amorphous SiO2/HfO2 with a mixed-oxide dipole layer (75% Eu, 25% P)
functional: ML-r²SCAN
remark: a learned potential made the glass; this method failed a lab check; the HfO2 is largely crystalline
gate threshold voltage shift: -0.417 V

LaY2ScS6 (R3)
functional: ML-r²SCAN+rVV10
effective mass of a hole (m*h): 1.32 m_e